## Cd4InGaO7 [P63/mmc]
ML-r2SCAN results
direction-averaged coefficient of linear thermal expansion (CLTE) at 300 K: 5.2 ppm/°C

## 1L MoSe$_{2}$/Zr(10$\bar{1}$0) interface
ML-r2SCAN+rVV10 results
ideal work of separation (unrelaxed): 2.26 J/m²

## Zn3(BO3)2 [R-3c]
ML-r2SCAN results
ion-clamped dielectric constant: 3.10

## interface between Au$_{3}$Zn and β-Ga$_{2}$O$_{3}$(100)
ML-r2SCAN with HSE06 band edges results
remark: this method failed a lab check
Schottky barrier Φ$_{n}$: 0.59 eV

## Rb4NaCuO3 [Immm]
ML-r2SCAN+rVV10 results
formation enthalpy: -1.14 eV/atom

## Ac8Bi3SbTe4 [R-3m]
ML-r2SCAN+rVV10 results
formation enthalpy: -1.60 eV/atom

## melt-quenched amorphous Se-Te-As (32 at.% Te and 26 at.% As, balance Se)
ML-r2SCAN with HSE06's shift results
remark: a learned potential made the glass; this method failed a lab check
estimated optical band gap E$_{g}$ from the Tauc plot: 0.98 eV

## interface between Er$_{3}$Si$_{5}$ and InGaAs$_{2}$(001)
ML-r2SCAN results
specific interfacial energy: 0.03 J/m²

## melt-quenched amorphous O-As-Sb (29 at.% As and 22 at.% Sb, balance O)
ML-r2SCAN+D3 results
remark: a learned potential made the glass
ΔE$_{form}$: -0.91 eV/atom

## cubic ordered Mg$_{0.25}$Zn$_{0.75}$S [P$\bar{4}$3m], Mg diffusing interstitially, ion charge: 2, path: the easiest
ML-HSE06 on a learned potential's paths results
migration energy ΔE$_{m}$: 0.92 eV

## monoclinic ordered Ga$_{0.25}$Al$_{0.75}$N [Cm], N-on-Al antisite defect, in the growth environment that most promotes this defect
ML-r2SCAN with HSE06 band edges results
remark: further charges may be stable
midgap formation energy: 8.55 eV

## tetragonal CoB [I4$_{1}$/amd]
ML-r2SCAN results
plasma energy ħω_p: 3.17 eV

## tetragonal EuHf$_{10}$Cu$_{8}$Ni$_{2}$Pb [P4/mmm]
ML-r2SCAN results
plasma energy ħω_p: 2.87 eV

## monoclinic AgTe$_{2}$S$_{4}$ [C2/m]
ML-PBEsol results
B$_{0}$: 34.5 GPa

## 1L SnS$_{2}$/Pt$_{3}$Sn(111) interface
ML-r2SCAN+rVV10 with HSE06 band edges results
remark: this method failed a lab check
Schottky barrier Φ$_{n}$: 0.20 eV

## interface between ScRu and c-BN(001)
ML-r2SCAN with HSE06 band edges results
remark: this method failed a lab check
Schottky barrier Φ$_{n}$: 3.42 eV